Estimated by a model fitted to DFT

ML-r2SCAN+rVV10 predicts that orthorhombic MgB4(101) with a rutile IrO2(100) overlayer (remark: this method failed a lab check: work of separation) has an interface separation energy of 3.13 J m-2.
ML-r2SCAN+rVV10 gives hexagonal MoSe2(0001) with a cubic CoAl(111) overlayer (remark: this method failed a lab check: work of separation) an interface separation energy of 1.44 J m-2.
ML-r2SCAN+rVV10 predicts that rhombohedral SrCN2(01-12) with a L12 VIr3(100) overlayer (remark: this method failed a lab check: work of separation) has an interface separation energy of 1.36 J m-2.
ML-r2SCAN+rVV10 gives hexagonal BeO(11-20) with a β-PbF2(111) overlayer an interface separation energy of 0.83 J m-2.
ML-r2SCAN+rVV10 gives Pm-3n Nb3Pt(110) on Ia-3 In2O3(110) (remark: this method failed a lab check: work of separation) an interface separation energy of 3.72 J m-2.
ML-r2SCAN+rVV10 predicts that hexagonal NbN(10-10) with a rhombohedral PdCoO2(01-12) overlayer has an interface separation energy of 2.44 J m-2.
ML-r2SCAN+rVV10 gives tetragonal SrHCl(001) with a cubic TaN(100) overlayer (remark: this method failed a lab check: work of separation) an interface separation energy of 0.35 J m-2.
ML-r2SCAN+rVV10 gives orthorhombic Ag2GeS3(010) with a hexagonal La(0001) overlayer (remark: this method failed a lab check: work of separation) an interface separation energy of 2.73 J m-2.